Estimated by a model fitted to DFT

- Ni₂In₃ (10-10) (P-3m1) on MgS (100) (Fm-3m): ML-predicted r2SCAN+rVV10 (remark: this method failed a lab check: work of separation) ideal work of separation (W_sep) 0.63 J/m2
- CdZnTe₂ (100) (P-4m2) [zincblende (110)] on BaBiO₃ (111) (C2/m): ML-predicted r2SCAN+rVV10 ideal work of separation (W_sep) 0.89 J/m2
- Ni₃Sn₄ (20-1) (C2/m) on Th (100) (Fm-3m): ML-predicted r2SCAN+rVV10 ideal work of separation (W_sep) 2.76 J/m2
- WSi₂ (001) with a Mo (110) overlayer: ML-predicted r2SCAN+rVV10 (remark: this method has passed no lab check, and failed one on pairs that react) separation work 4.69 J/m2
- RuO₂ (110) (P4₂/mnm) on Sc₂O₂S (0001) (P6₃/mmc): ML-predicted r2SCAN+rVV10 (remark: this method failed a lab check: work of separation) ideal work of separation (W_sep) 0.89 J/m2
- Pm-3m TiRu(110) on I-42m Cu2ZnGeSe4(101): ML-predicted r2SCAN+rVV10 (remark: this method failed a lab check: work of separation) ideal work of separation (W_sep) 2.68 J/m2
- Cmcm BaPd(010) on F-43m TiCoSb(110): ML-predicted r2SCAN+rVV10 (remark: this method failed a lab check: work of separation) ideal work of separation (W_sep) 1.26 J/m2
- Co₂Al₉ (101) (P2₁/c) on Tm (0001) (P6₃/mmc): ML-predicted r2SCAN+rVV10 ideal work of separation (W_sep) 3.18 J/m2